Rough figures, taken from calculations and perturbed at random

* alpha-Al₂O₃, silicon substituting for aluminum next to titanium substituting for aluminum: approximate HSE06 hybrid DFT (-1/-2) CTL above the VBM 6.85 eV
* cubic Y₂O₃ (Ia3̄), aluminum substituting for yttrium next to hafnium substituting for yttrium: approximate HSE06 hybrid DFT (+2/+1) CTL above the VBM 1.2 eV
* ordered zinc-blende InGaAs₂, germanium interstitial migration, q=+2: approximate r2SCAN meta-GGA migration barrier within the (0 0 1) plane 0.84 eV
* wurtzite AlN (P63mc), Zn on Al's site next to a vacancy of N: approximate HSE06 hybrid DFT (remark: at or just beyond a band edge in HSE06) (-2/-3) CTL above the VBM 5.5 eV
* baddeleyite-type HfO₂, sulfur substituting for oxygen next to tantalum substituting for hafnium: approximate HSE06 hybrid DFT (remark: S_O–Ta_Hf(+5) may not be converged; the host may rearrange around S_O–Ta_Hf(+5); a level of S_O–Ta_Hf may be missing) (+5/+3) CTL above the VBM 1.63 eV
* bulk 2H-WSe₂, calcium interstitial migration, q=+2: approximate r2SCAN meta-GGA (remark: r2SCAN's barrier changed by -0.26 eV from the smaller supercell to the larger, so it may not be converged in the cell's size) migration barrier within the (0 0 1) plane 1.53 eV
* monoclinic ZrO2 (P21/c), La on Zr's site next to Si on Zr's site: approximate HSE06 hybrid DFT (remark: the host may rearrange around La_Zr–Si_Zr(+1); the host may rearrange around La_Zr–Si_Zr(+2)) (+2/+1) CTL above the VBM 0.1 eV
* hexagonal La₂O₃, fluorine substituting for oxygen next to hafnium substituting for lanthanum: approximate HSE06 hybrid DFT (-1/-2) CTL above the VBM 5.57 eV